Estimates, from a fitted model

For each compound: ML-estimated energy gap [electronvolts]; ML-estimated temperature of fusion [kelvins]; ML-estimated linear thermal expansion coefficient [10⁻⁶/K]
Lu0.03SnCu0.97Pt3S7: 0.83 1218 8.8
CsZr0.69W1.31O6: 3.59 1584 8.2
Ag2CrTiFeS6: 0.66 1212 11.8
BaHgSeF: 2.02 1129 20.1
Cu1.45Al0.9Se1.55: 2.28 1327 11.4
BeCu2Si0.1Ge0.9Te4: 0.88 1057 9.6
EuMg2As2: 1.17 1737 12.2
EuGeSe3: 1.74 1183 12.5